| Crystal | Method | Remark | Young's modulus [GPa] |
|---|---|---|---|
| Nb40La38W22 metallic glass (at.%) | ML-DFT-r2SCAN | a learned potential made the glass; the modulus is about 15% above a fully relaxed glass's | 47.8 |
| amorphous As19Ge18Se51Te12 | ML-r²SCAN+rVV10 | a learned potential made the glass | 16.3 |
| a-Ga2O3–In2O3–ZrO2–SiO2 (31.2 mol% Ga2O3, 25 mol% In2O3, 28.1 mol% ZrO2, 15.6 mol% SiO2) | ML-r²SCAN+rVV10 | a learned potential made the glass | 109 |
| Co70Zr24C6 metallic glass (at.%) | ML-DFT-r2SCAN | a learned potential made the glass; the modulus is about 15% above a fully relaxed glass's | 130 |
| amorphous Ge32Sb22Se46 | ML-r²SCAN+rVV10 | a learned potential made the glass | 27.2 |
| amorphous B52P21Al19Li8 oxide | ML-r²SCAN+rVV10 | a learned potential made the glass | 46.7 |
| a-ZrO2–Nb2O5–TiO2 (61.5 mol% ZrO2, 18.3 mol% Nb2O5, 20.1 mol% TiO2) | ML-r²SCAN+rVV10 | a learned potential made the glass | 116 |
| a-TiO2–Y2O3 (88.9 mol% TiO2, 11.1 mol% Y2O3) | ML-r²SCAN+rVV10 | a learned potential made the glass | 124 |
| a-Ta2O5–B2O3 (70 mol% Ta2O5, 30 mol% B2O3) | ML-r²SCAN+rVV10 | a learned potential made the glass | 79 |
| a-TiO2-HfO2 (molar ratio 68:32) | ML-r²SCAN+rVV10 | a learned potential made the glass | 132 |
| amorphous Fe35B16Co36Ta13 | ML-DFT-r2SCAN | a learned potential made the glass; the modulus is about 15% above a fully relaxed glass's | 175 |
| amorphous Zr47Mg31Al22 oxide | ML-r²SCAN+rVV10 | a learned potential made the glass | 137 |
| Co42Zr26Ga12B20 metallic glass (at.%) | ML-DFT-r2SCAN | a learned potential made the glass; the modulus is about 15% above a fully relaxed glass's | 142 |
| a-N48Se52 (at.%, 2.391 g/cm3) | ML-r²SCAN+rVV10 | a learned potential made the glass | 41.6 |
| a-Al0.6Ti0.22Ge0.13Ca0.05O1.02N0.42 | ML-r²SCAN+rVV10 | a learned potential made the glass | 151 |
| amorphous Hf74Si18Al8 oxynitride with 16% N | ML-r²SCAN+rVV10 | a learned potential made the glass | 144 |
| amorphous Ag48Ga21Sn18Zn13 oxide | ML-r²SCAN+rVV10 | a learned potential made the glass | 82 |
| amorphous Ta64Mo30Ni6 | ML-DFT-r2SCAN | a learned potential made the glass; the modulus is about 15% above a fully relaxed glass's | 149 |
| amorphous Ge8Te37S55 | ML-r²SCAN+rVV10 | a learned potential made the glass | 15.9 |
| a-Ta5C40H55 (at.%, 1.927 g/cm3) | ML-r²SCAN+rVV10 | a learned potential made the glass | 122 |
| amorphous P71H19Si10 at 1.800 g/cm³ | ML-r²SCAN+rVV10 | a learned potential made the glass | 34.1 |
| amorphous In54Ge16Si15Zn15 oxide | ML-r²SCAN+rVV10 | a learned potential made the glass | 94 |
| amorphous Al85Mg15 oxide | ML-r²SCAN+rVV10 | a learned potential made the glass | 151 |
| a-CaO–GeO2–PbO (48 mol% CaO, 39 mol% GeO2, 13 mol% PbO) | ML-r²SCAN+rVV10 | a learned potential made the glass | 62 |